These calculated values have been blurred a little, so none is exact

* monoclinic hafnia, Ca–Ba complex (Ca_Hf–Ba_Hf): approximate HSE (remark: the host may rearrange around Ba_Hf–Ca_Hf(+1); a lower state of Ba_Hf–Ca_Hf(+1) may be missing; the host may rearrange around Ba_Hf(+1); a lower state of Ba_Hf(+1) may be missing; the host may rearrange around Ca_Hf(0)) association energy for (Ba_Hf–Ca_Hf)¹⁺ formed from Ba_Hf¹⁺ + Ca_Hf⁰ (> 0 is attractive) 2.16 eV